ML-r2SCAN+rVV10 gives PdSe2 monolayer/PdTe2 a unrelaxed work of separation of 0.30 J/m². ML-r2SCAN+rVV10 gives monolayer MoSe2 on Hf(0001) a unrelaxed work of separation of 2.11 J/m². ML-r2SCAN+rVV10 predicts that monolayer WSSe (Se side down) on HfTe2 has a unrelaxed work of separation of 0.27 J/m². ML-r2SCAN+rVV10 gives SnO monolayer/Mg(0001) a unrelaxed work of separation of 0.30 J/m². ML-r2SCAN+rVV10 predicts that monolayer MoSSe (Se side down) on WSi2(110) has a unrelaxed work of separation of 0.83 J/m². ML-r2SCAN+rVV10 predicts that ZrS3 monolayer/Bi(01-12) has a unrelaxed work of separation of 0.33 J/m². ML-r2SCAN+rVV10 predicts that InSe monolayer/Zn(0001) has a unrelaxed work of separation of 0.35 J/m². ML-r2SCAN+rVV10 gives GaSe monolayer/CoSi2(110) a unrelaxed work of separation of 0.42 J/m².